Al0.125Ga0.875N/In0.125Al0.1875Ga0.6875N on Mg0.125Zn0.875O(0001) | ML-HSE06+SOC | predicted band gap E$_{g}$ of Al$_{0.125}$Ga$_{0.875}$N: 3.21 eV
LaRh$_{3}$Ga$_{4}$ (P4/mmm, tetragonal) | ML-DFT (r2SCAN) | modulus of elasticity: 87 GPa
Ca(ClO3)2 (P212121) | ML-r2SCAN+rVV10 shifted to the HSE06 gap | n at 589 nm: 1.70
Ni$_{9}$CdInSnN$_{3}$ (R3m, rhombohedral) | ML-DFT (r2SCAN) | reflectivity at 550 nm: 40.7 %
Sr$_{4}$Mg$_{3}$F$_{14}$ (P-62m, hexagonal) | ML-DFT (r2SCAN) | double refraction: 0.008
Zr$_{4}$VMoC$_{2}$N$_{2}$ (Pmma, orthorhombic) | ML-DFT (r2SCAN) | Debye sound velocity v$_{D}$: 5.11 km/s
TcBPt$_{3}$W (R3c, rhombohedral) | ML-DFT (r2SCAN) | N(E$_{F}$) including spin-orbit coupling: 0.634 per eV per atom
Ca$_{2}$SrBi$_{2}$ (P-3m1, trigonal), T/K = 300 | ML-r2SCAN+rVV10 | median heat-carrier lifetime: 18.8 ps
AlAs$_{0.5625}$Sb$_{0.4375}$/Zn$_{0.6875}$Cd$_{0.3125}$Se$_{0.75}$Te$_{0.25}$ heterojunction on GaAs(001) | ML-HSE06+SOC | predicted band gap E$_{g}$ of AlAs$_{0.5625}$Sb$_{0.4375}$: 1.24 eV
GaSi$_{2}$As (Pmn2$_{1}$, orthorhombic), T/K = 300 | ML-r2SCAN+rVV10 | median velocity of the phonons responsible for heat conduction: 3.08 km/s
Ag$_{4}$H$_{8}$PtAu$_{3}$O$_{8}$ (P-1, triclinic) | ML-DFT (r2SCAN) | Debye sound velocity v$_{D}$: 1.57 km/s
AgZn$_{5}$Al$_{2}$ (Pbam, orthorhombic) | ML-DFT (r2SCAN) (remark: probably metallic, and in good metals electrons carry most of the heat) | glass limit of κ$_{lat}$: 0.735 W m-1 K-1
Ti$_{2}$CoPt$_{9}$ (P4/mmm, tetragonal) | ML-DFT (r2SCAN) | reflectivity at 633 nm: 63.1 %
Pd$_{6}$MgO$_{8}$ (Fm-3m, cubic) | ML-DFT (r2SCAN) | interband ε$_{2}$ at 2 eV: 5.30
Pr$_{4}$Y$_{8}$Sc$_{6}$Sn$_{2}$Pd (C222, orthorhombic) | ML-DFT (r2SCAN) | elastic constant C$_{44}$: 30.2 GPa
ZnTc2O8 (R-3) | ML-r2SCAN+SOC | conduction-band spin-splitting coefficient α: 0.0000 eV Å
Zr2FeNi (P21/m) | ML-DFT (r2SCAN) | elastic constant C$_{33}$: 156 GPa
CdSe/MgS heterojunction on ZnTe(001) | ML-HSE06+SOC | predicted band gap E$_{g}$ of CdSe: 1.35 eV
Ba$_{2}$Si$_{2}$Ge$_{3}$As$_{6}$O$_{28}$ (Cmce, orthorhombic) | ML-DFT (r2SCAN) | vibrational Helmholtz energy A$_{vib}$ at 600 K: -17 meV/atom
Ni$_{4}$GdCo$_{3}$O$_{12}$ (Cm, monoclinic) | ML-r2SCAN+U | VB1–VB2 splitting in the spin channel of the VBM: 0.080 eV
Dy$_{2}$CuAlSe$_{5}$ (Cmc2$_{1}$, orthorhombic) | ML-DFT (r2SCAN) | glass limit of κ$_{lat}$: 0.623 W m-1 K-1
Ba2P2TeO9 (P-1), Co on Te's site, in the growth that favours it most | ML-r2SCAN with HSE06 band edges (remark: further charges may be stable) | energy of formation for net charge 0 with the electron chemical potential at the VBM: 2.07 eV
V12Rh3Si (Pmmm) | ML-DFT (r2SCAN) | interband ε$_{2}$ at 1.5 eV: 56.2
LaTiCu (Cmcm) | ML-DFT (r2SCAN) | mean atomic volume: 22.2 Å^3/atom